Calculated results with some random noise added

With approximate HSE06, we obtain for the (Zr_{Ga} + V_{O}) complex in monoclinic gallium(III) oxide (remark: Zr_Ga–v_O(+3) has rearranged away from the named sites) a binding energy (positive if they attract) (Zr_Ga(+1) + v_O(+2) → Zr_Ga–v_O(+3)) of -1.34 eV.